Machine-learning estimates, not calculations

ML-r2SCAN+rVV10 gives MoSe₂(0001) on top of CdF₂(111) a work of separation of 0.33 J/m².
ML-r2SCAN+rVV10 gives Ru(0001) on top of B₆O(0001) (remark: this method failed a lab check: work of separation) a work of separation of 4.67 J/m².
ML-r2SCAN+rVV10 gives YB₆(110) on top of AlInAs₂(100) [zincblende (110)] (remark: this method failed a lab check: work of separation) a work of separation of 1.69 J/m².
ML-r2SCAN+rVV10 gives CoSn₂(110) on top of YCo₅(112̄1) a work of separation of 2.99 J/m².
ML-r2SCAN+rVV10 gives RbIO₃(112̄0) on top of HgI₂(001) a work of separation of 0.22 J/m².
ML-r2SCAN+rVV10 predicts that HfSi₂(010) on top of GeS(100) (remark: this method failed a lab check: work of separation) has a work of separation of 1.91 J/m².
ML-r2SCAN+rVV10 gives HoTl(100) on top of Gd₂BiO₂(001) a work of separation of 2.96 J/m².
ML-r2SCAN+rVV10 predicts that cubic ZrO₂(111) on top of KMgF₃(110) has a work of separation of 0.85 J/m².
ML-r2SCAN+rVV10 gives TiRu(111) on top of Nb₅Te₄(100) a work of separation of 2.39 J/m².
ML-r2SCAN+rVV10 gives Hf₃AlN(001) on top of BaAg₅(112̄1) a work of separation of 2.34 J/m².
ML-r2SCAN+rVV10 predicts that P4/mmm CoPt(001) on P42/mnm MgH2(110) (remark: this method failed a lab check: work of separation) has a work of separation of 2.79 J/m².
ML-r2SCAN+rVV10 predicts that CoGe(100) on top of YZn(100) has a work of separation of 3.46 J/m².